Estimates from a network trained on simulations for real and hypothetical materials (not first-principles results)

At the ML-r2SCAN with HSE06's shift level, niobium titanium hafnium oxide glass (Nb0.48Ti0.3Hf0.22O2.24) (remark: a learned potential made the glass; this method failed a lab check) shows a predicted Tauc optical gap of 4.17 eV.

At the ML-r2SCAN with HSE06's shift level, amorphous Hf59Nb26Ba15 oxide (remark: a learned potential made the glass; this method failed a lab check) shows a predicted Tauc optical gap of 4.57 eV.

At the ML-r2SCAN with HSE06's shift level, amorphous Si54C42Ca4 oxide (remark: a learned potential made the glass; this method failed a lab check) shows a predicted Tauc optical gap of 7.08 eV.

At the ML-r2SCAN with HSE06's shift level, amorphous Ti57S28Te15 (remark: a learned potential made the glass; this method failed a lab check) shows a predicted Tauc optical gap of 2.56 eV.

At the ML-r2SCAN with HSE06's shift level, Te-Zr-S glass (11 at.% Zr and 5 at.% S, balance Te) (remark: a learned potential made the glass; this method failed a lab check) shows a predicted Tauc optical gap of 0.62 eV.

According to ML-r2SCAN with HSE06's shift, amorphous Si41Hf32Zr27 oxide (remark: a learned potential made the glass; this method failed a lab check) has a predicted Tauc optical gap of 5.60 eV.

According to ML-r2SCAN with HSE06's shift, amorphous Si49Hf35B16 oxynitride with 30% N (remark: a learned potential made the glass; this method failed a lab check) has a predicted Tauc optical gap of 4.45 eV.

At the ML-r2SCAN with HSE06's shift level, La-Ge glass (9 at.% Ge, balance La) (remark: a learned potential made the glass; this method failed a lab check) shows a predicted Tauc optical gap of 2.20 eV.

According to ML-r2SCAN with HSE06's shift, amorphous Ti65Ge35 oxide (remark: a learned potential made the glass; this method failed a lab check) has a predicted Tauc optical gap of 4.25 eV.

According to ML-r2SCAN with HSE06's shift, amorphous Ge26Sb27S22Se25 (remark: a learned potential made the glass; this method failed a lab check) has a predicted Tauc optical gap of 0.83 eV.

According to ML-r2SCAN with HSE06's shift, hafnium aluminum niobium oxide glass (Hf0.61Al0.35Nb0.04O1.845) (remark: a learned potential made the glass; this method failed a lab check) has a predicted Tauc optical gap of 4.75 eV.

At the ML-r2SCAN with HSE06's shift level, hafnium aluminum silicon oxide glass (Hf0.48Al0.39Si0.13O1.805) (remark: a learned potential made the glass; this method failed a lab check) shows a predicted Tauc optical gap of 5.81 eV.

According to ML-r2SCAN with HSE06's shift, Te-Ga-Si-Ge glass (36 at.% Ga, 7 at.% Si and 3 at.% Ge, balance Te) (remark: a learned potential made the glass; this method failed a lab check) has a predicted Tauc optical gap of 1.02 eV.

At the ML-r2SCAN with HSE06's shift level, SiZnCaON glass (29.5 at.% Si, 9.7 at.% Zn, 3 at.% Ca, 30.1 at.% O and 27.8 at.% N) (remark: a learned potential made the glass; this method failed a lab check) shows a predicted Tauc optical gap of 4.34 eV.

According to ML-r2SCAN with HSE06's shift, amorphous Ba76Ta24 oxide (remark: a learned potential made the glass; this method failed a lab check) has a predicted Tauc optical gap of 4.53 eV.

According to ML-r2SCAN with HSE06's shift, Se-Te-Ga glass (38 at.% Te and 13 at.% Ga, balance Se) (remark: a learned potential made the glass; this method failed a lab check) has a predicted Tauc optical gap of 0.78 eV.